Estimates, from a fitted model

# ML-estimated total thermal conductivity [W/(cm K)]; ML-estimated Young modulus [GPa]; ML-estimated formation enthalpy [eV/atom]; ML-estimated Debye temperature [kelvin]
Pd₀.₈₅Pt₀.₁₅Se₂ = 0.055 61 -0.30 212
Ba1.92Nd0.04Ce0.01La0.03MgGe2O7 = 0.020 97 -2.7 374
Pt3Se4 = 0.20 88 -0.31 221
Ba₄O₁₀Zr₃ = 0.028 191 -3.6 479
RbCo₂P₂ = 0.18 100 -0.61 316
LiY₀.₆₆Lu₀.₃₄F₄ = 0.043 93 -4.1 399
Yb₂Dy₂Lu₂Si₆O₂₁ = 0.043 191 -3.5 477
Pb₀.₅Sr₀.₅Se = 0.010 65 -1.4 205
Ni₀.₈₉Sr₀.₁₁F₂ = 0.043 105 -2.5 444
As₂NiO = 0.10 89 -0.64 290
Co₃Al₂Se₆ = 0.030 66 -0.66 251
Cu0.03As1.843P0.097Te2.94 = 0.009 45.4 -0.04 176
Hf₂Sc₂O₇ = 0.022 265 -3.8 547
R-3c Ba₃EuRhO₆ = 0.016 124 -2.7 301
ordered Na₀.₅Cs₀.₅Br = 0.0072 20.6 -2.0 154
VTa4Se8 = 0.019 108 -0.9 244